# Values estimated by a neural network (not first-principles results)

When hexagonal Cu3Co5Zn10La6 in P63mc, No. 186 is calculated with ML-DFT (r2SCAN), the states at the Fermi level is 0.519 per eV per atom.

When tetragonal Ti2CaBa2O7 in I4/mmm, No. 139 is calculated with ML-DFT (r2SCAN), the electron density of states mass is 1.71 m_e.

We ran ML-DFT (r2SCAN) on YMg2Ag2Pd2 in R-3m and found that its longitudinal sound speed is 4.07 km/s.

We ran ML-hybrid DFT (HSE06) on orthorhombic C2H6KZr4O4P in Fdd2, No. 43 and found that its refractive index is 2.14.